Machine-learning estimates, not calculations

Diffusion of the Se$_\text{O}$-V$_\text{O}$ complex in Ga$_2$O$_3$ in C2/m (β-phase, charge state 0) was studied in ML-predicted HSE, where its migration barrier equals 3.86 eV.

Interstitial arsenic diffusion in GeO$_2$ in P3$_1$21 (α-quartz, charge state +5) was studied in ML-HSE, where its migration barrier equals 1.46 eV.

Diffusion of the Cl$_\text{O}$-V$_\text{O}$ complex in HfSiO$_4$ in I4$_1$/amd (zircon-type, charge state -1) was studied in ML-HSE, where its migration barrier equals 4.5 eV.

Diffusion of the P$_\text{Ge}$-V$_\text{Ge}$ complex in Ge in Fd$\bar{3}$m (diamond-cubic, charge state -1) was studied in ML-estimated r²SCAN, where its migration barrier equals 1.55 eV.